Predictions of a model fitted to DFT for real and hypothetical materials (not first-principles results)

[ML-r2SCAN] Sn2PdLa2 in C2/m: volume per atom = 28.0 Å3/atom
[ML-r2SCAN+rVV10] MnSr2Te2I2 in C2/m: volume per atom = 37.1 Å3/atom
[ML-r2SCAN] KNiAgIn in F-43m: volume per atom = 23.6 Å3/atom
[ML-r2SCAN] Ni6Zr2Si in C2/m: volume per atom = 12.9 Å3/atom
[ML-r2SCAN] Hf3Sc5Zn4N12 in C2/m: volume per atom = 11.8 Å3/atom
[ML-r2SCAN] Ba2B5O9Cl in Pnn2: volume per atom = 13.0 Å3/atom
[ML-r2SCAN] Zn2NaBO4 in Pmn21: volume per atom = 10.4 Å3/atom
[ML-r2SCAN+rVV10] Sr3PbSe4 in I4/mmm: volume per atom = 30.2 Å3/atom
[ML-r2SCAN] SrO2 in C2/c: volume per atom = 14.7 Å3/atom
[ML-r2SCAN] LaZrSc2P3N in Pc: volume per atom = 19.3 Å3/atom
[ML-r2SCAN+rVV10] Ta2AlCS2 in P63/mmc: volume per atom = 14.6 Å3/atom
[ML-r2SCAN] TaCu3Se2S2 in Cmm2: volume per atom = 21.7 Å3/atom
[ML-r2SCAN+rVV10] Al2Zn3SeTe5 in R3: volume per atom = 28.8 Å3/atom
[ML-PBEsol] NbTi4ZrKSi10P2 in Amm2: volume per atom = 15.9 Å3/atom
[ML-r2SCAN+rVV10] SnMg14S16 in I4/mmm: volume per atom = 18.1 Å3/atom
[ML-r2SCAN+rVV10] IrZn15 in P-6m2: volume per atom = 14.0 Å3/atom
[ML-r2SCAN+rVV10] Cs2B13Te3AsPb3 in P21: volume per atom = 20.4 Å3/atom
[ML-r2SCAN] Fe3Sn4Ge3 in R3: volume per atom = 19.3 Å3/atom
[ML-r2SCAN+rVV10] Mg6Te5Se in C2/m: volume per atom = 25.2 Å3/atom
[ML-r2SCAN] HfPtY2 in P21/m: volume per atom = 24.7 Å3/atom
[ML-r2SCAN] MgSi2S5 in Fd-3m: volume per atom = 21.8 Å3/atom
[ML-r2SCAN] Sn4Pt5CoHf4 in P-42m: volume per atom = 19.8 Å3/atom
[ML-r2SCAN+rVV10] ordered CdTe0.5S0.5 in Pca21: volume per atom = 29.5 Å3/atom
[ML-r2SCAN] Ag2Nb2Na2SbAsO12 in P63mc: volume per atom = 12.6 Å3/atom